a-Si45As33Se22 (at.%) was studied in ML-r2SCAN+rVV10 (remark: a learned potential made the glass), where its dens. equals 3.61 g cm⁻³.
Within ML-r2SCAN+rVV10, a-Se50La30Ga20 (remark: a learned potential made the glass) is found to have a dens. of 5.67 g cm⁻³.
amorphous Fe33Co31Hf20Zr16 was studied in ML-DFT (r2SCAN) (remark: a learned potential made the glass), where its dens. equals 9.64 g cm⁻³.
amorphous Hf74Ta26 oxynitride with 56% N was studied in ML-r2SCAN+rVV10 (remark: a learned potential made the glass), where its dens. equals 10.01 g cm⁻³.
amorphous Fe41Y29B30 was studied in ML-DFT (r2SCAN) (remark: a learned potential made the glass), where its dens. equals 5.50 g cm⁻³.
Within ML-r2SCAN+rVV10, a-Si73Sb11Se16 (at.%) (remark: a learned potential made the glass) is found to have a dens. of 3.55 g cm⁻³.
amorphous Al73P27 was studied in ML-DFT (r2SCAN) (remark: a learned potential made the glass), where its dens. equals 3.15 g cm⁻³.
amorphous Ga15Ta39S19Se27 was studied in ML-r2SCAN+rVV10 (remark: a learned potential made the glass), where its dens. equals 9.01 g cm⁻³.
a-Zr11Se89 (at.%) was studied in ML-r2SCAN+rVV10 (remark: a learned potential made the glass), where its dens. equals 4.37 g cm⁻³.
a-In2O3–SnO2–ZnO (47.1 mol% In2O3, 39.7 mol% SnO2, 13.2 mol% ZnO) was studied in ML-r2SCAN+rVV10 (remark: a learned potential made the glass), where its dens. equals 6.73 g cm⁻³.
a-Si0.46Al0.3Y0.24O0.692N0.692 was studied in ML-r2SCAN+rVV10 (remark: a learned potential made the glass), where its dens. equals 3.61 g cm⁻³.
amorphous P20Se74S6 was studied in ML-r2SCAN+rVV10 (remark: a learned potential made the glass), where its dens. equals 3.76 g cm⁻³.
a-(GeO2)0.416(Nb2O5)0.208(La2O3)0.134(PbO)0.242 was studied in ML-r2SCAN+rVV10 (remark: a learned potential made the glass), where its dens. equals 5.54 g cm⁻³.
amorphous 67HfO$_2$·23.1SiO$_2$·4.9Y$_2$O$_3$·4.9La$_2$O$_3$ was studied in ML-r2SCAN+rVV10 (remark: a learned potential made the glass), where its dens. equals 7.32 g cm⁻³.
Fe67Ta4Si22P7 metallic glass (at.%) was studied in ML-DFT (r2SCAN) (remark: a learned potential made the glass), where its dens. equals 7.32 g cm⁻³.
a-HfO2–SiO2–ZrO2 (78 mol% HfO2, 19 mol% SiO2, 3 mol% ZrO2) was studied in ML-r2SCAN+rVV10 (remark: a learned potential made the glass), where its dens. equals 7.97 g cm⁻³.
a-(WO3)0.443(ZrO2)0.249(GeO2)0.227(Bi2O3)0.081 was studied in ML-r2SCAN+rVV10 (remark: a learned potential made the glass), where its dens. equals 5.66 g cm⁻³.
a-Bi18Mg3Se79 (at.%) was studied in ML-r2SCAN+rVV10 (remark: a learned potential made the glass), where its dens. equals 5.06 g cm⁻³.
Within ML-r2SCAN+rVV10, amorphous Si42La39Zr19 oxynitride with 24% N (remark: a learned potential made the glass) is found to have a dens. of 4.89 g cm⁻³.
Within ML-r2SCAN+rVV10, a-(Ta2O5)0.613(ZrO2)0.339(HfO2)0.048 (remark: a learned potential made the glass) is found to have a dens. of 7.28 g cm⁻³.
Within ML-r2SCAN+rVV10, a-Hf0.5Si0.46Zr0.04O0.8N0.8 (remark: a learned potential made the glass) is found to have a dens. of 6.75 g cm⁻³.
Within ML-r2SCAN+rVV10, amorphous Hf47Al29N24 oxide (remark: a learned potential made the glass) is found to have a dens. of 6.77 g cm⁻³.
a-(Al2O3)0.435(TiO2)0.473(Y2O3)0.092 was studied in ML-r2SCAN+rVV10 (remark: a learned potential made the glass), where its dens. equals 3.73 g cm⁻³.
a-Zr0.93Y0.07O1.357N0.405 was studied in ML-r2SCAN+rVV10 (remark: a learned potential made the glass), where its dens. equals 5.53 g cm⁻³.
Within ML-r2SCAN+rVV10, a-In7Te38Se55 (at.%) (remark: a learned potential made the glass) is found to have a dens. of 5.17 g cm⁻³.
Within ML-r2SCAN+rVV10, a-Ge24Sb31Te45 (at.%) (remark: a learned potential made the glass) is found to have a dens. of 5.76 g cm⁻³.
a-Ge28Sb5Se67 (at.%) was studied in ML-r2SCAN+rVV10 (remark: a learned potential made the glass), where its dens. equals 4.25 g cm⁻³.
a-Zn23As17Se60 (at.%) was studied in ML-r2SCAN+rVV10 (remark: a learned potential made the glass), where its dens. equals 4.56 g cm⁻³.
amorphous Sn51Co42Zn7 oxide was studied in ML-r2SCAN+rVV10 (remark: a learned potential made the glass), where its dens. equals 6.26 g cm⁻³.
a-(SiO2)0.817(GeO2)0.136(Al2O3)0.047 was studied in ML-r2SCAN+rVV10 (remark: a learned potential made the glass), where its dens. equals 2.45 g cm⁻³.
a-La0.38Zn0.34Y0.15Si0.13O0.98N0.276 was studied in ML-r2SCAN+rVV10 (remark: a learned potential made the glass), where its dens. equals 5.56 g cm⁻³.
Within ML-r2SCAN+rVV10, a-(ZrO2)0.919(P2O5)0.049(La2O3)0.032 (remark: a learned potential made the glass) is found to have a dens. of 5.27 g cm⁻³.